Estimated by a model fitted to DFT

Formula & Space group & System & Functional & Result \\
\hline
anatase TiO2 & - & complex of Nb on the Ti site and a Si_Ti substitution & surrogate HSE06 & fixed-charge binding energy for Nb_Ti(+1) + Si_Ti(0) → Nb_Ti–Si_Ti(+1) 0.06 eV \\
tetragonal SrTiO3 & - & B at a Ti site beside Al on the Sr site & ML-estimated HSE06 & binding energy (positive if they attract) (between neutral defects) 2.9 eV \\
InGaZnO4 & P2/m & Be in place of one In atom paired with a Sc_In substitution, an ordered alloy & ML-estimated HSE06 & binding energy of the +1 complex 0.21 eV \\
α-quartz silicon dioxide & P3$_{2}$21 & vanadium interstitial next to C replacing Si & estimated HSE06 & binding energy (positive if they attract) (C_Si(0) + vanadium_i(-1) + e⁻ → C_Si–vanadium_i(-2)) 2.85 eV \\
zinc-blende ZnTe & - & P_Te-Si_Te complex & estimated HSE06 & charge-neutral pair binding energy 0.35 eV \\
2H-WS2 & - & complex of beryllium at a tungsten site and magnesium substituting for tungsten & ML-predicted HSE06 & binding energy for all-neutral constituents 1.31 eV \\
zinc-blende InP & - & complex of As substituting for In and As substituting for In at nearest-neighbour separation & estimated HSE06 & complex binding energy, As_In(0) + As_In(0) → As_In–As_In(0) 0.36 eV \\
wurtzite GaN & - & vacancy left by a missing N atom directly beside Hf occupying one Ga site & surrogate HSE06 & fixed-charge binding energy (q = +2) -0.57 eV \\
β-Ga2O3 & C2/m & Mg on Ga's site next to interstitial C & surrogate HSE06 & complex binding energy, Mg_Ga(-1) + C_i(+2) → Mg_Ga–C_i(+1) 1.18 eV \\
Hf0.5Zr0.5O2 in hafnia's polar orthorhombic form, with Hf and Zr in alternate (001) planes & - & substitutional Sb on the Hf site with a vacancy on the Hf sublattice as its nearest neighbour & ML-estimated HSE06 & binding energy (positive if they attract) (Fermi level at the host's own trapped hole's level) 0.33 eV \\
bixbyite In2O3 & - & nearest-neighbour configuration of substitutional Se on the O site and Zr substituting for In & surrogate HSE06 & reaction energy gain for Se_O(+6) + Zr_In(+1) → Se_O–Zr_In(+7) -1.62 eV \\
α-Al2O3 & - & nearest-neighbor pair of W substituting for Al and Ti in place of one Al atom & ML-estimated HSE06 & complex binding energy for total charge +4 -1.26 eV \\
m-HfO2 & - & complex of Mo on the Hf site and an O interstitial & ML-estimated HSE06 & binding energy for Mo_Hf(+2) + O_i(0) → Mo_Hf–O_i(+2) -0.26 eV \\
h-BN & - & calcium substituting for boron next to a lithium atom occupying a boron site & surrogate HSE06 & binding energy (positive if they attract) (Ca_B(0) + Li_B(-1) → Ca_B–Li_B(-1)) 2.35 eV \\
rock-salt MgO & - & Lu substituting for Mg and a single Mn interstitial side by side & ML-predicted HSE06 & neutral complex dissociation energy 1.22 eV \\
cubic Y2O3 & Ia-3 & Nb substituting for Y paired with an extra, interstitial Co atom & surrogate HSE06 & binding energy in the neutral charge state 0.53 eV \\
4H-SiC & - & nearest-neighbour pair of the Si_C substitutional defect and one Bi atom in place of a host C atom & ML-HSE06 & binding energy (positive if they attract) (Bi_C(+1) + Si_C(0) → Bi_C–Si_C(+1)) -0.01 eV \\